Estimates for ideal, clean interfaces

Formula	Theory	Remark	Work of separation [J/m2]
R-3 ZnSnF6(01-12) on a P3121 GaPO4(10-10) substrate	surrogate r²SCAN+rVV10	-	0.9
Fm-3m Cu(110) on a P6/mmm NdGa2(10-12) substrate	surrogate r²SCAN+rVV10	-	2.6
Pnnm CaBr2(110) on a R-3m CsICl2(11-20) substrate	surrogate r²SCAN+rVV10	-	0.3
Fm-3m NbN(100) on a Fd-3m LuRh2(111) substrate	surrogate r²SCAN+rVV10	-	3
P42/mnm Ti2N(111) on a Cmcm TaB(111) substrate	surrogate r²SCAN+rVV10	-	4.4
P63/mcm Hf5Ge3(10-11) on an Ibam Ti6Ge5(011) substrate	surrogate r²SCAN+rVV10	-	3.2
CuPd(110) on GaPO4(01−12) (berlinite structure)	surrogate r²SCAN+rVV10	this method failed a lab check: a work of adhesion's change between two substrates	0.8
Fm-3m Xe(100) on a Fm-3m MnO(100) substrate	surrogate r²SCAN+rVV10	-	0.3